Estimated by a model fitted to DFT

Pd (100) with a Ru (10-10) overlayer by estimated r2SCAN+rVV10 => ideal work of separation 4.84 J m-2
HfO2 (010) (Pbca) with a SnF3 (110) overlayer by estimated r2SCAN+rVV10 => ideal work of separation 1.45 J m-2
CaCO3 (10-11) with a Ta2O5 (100) overlayer by estimated r2SCAN+rVV10 => ideal work of separation 1.13 J m-2
ScNi2 (100) with a TmTl (110) overlayer by estimated r2SCAN+rVV10 => ideal work of separation 2.77 J m-2
NiSi2 (110) with a Nb3B2 (100) overlayer by estimated r2SCAN+rVV10 => ideal work of separation 3.49 J m-2
Ge (111) with a KPrTe2 (0001) overlayer by estimated r2SCAN+rVV10 => ideal work of separation 0.32 J m-2
LiCoO2 (0001) with a CsPbF3 (110) overlayer by estimated r2SCAN+rVV10 => ideal work of separation 0.49 J m-2
trigonal La2O3 (0001) with a LaPd3 (111) overlayer by estimated r2SCAN+rVV10 (remark: this method failed a lab check: work of separation) => ideal work of separation 1.07 J m-2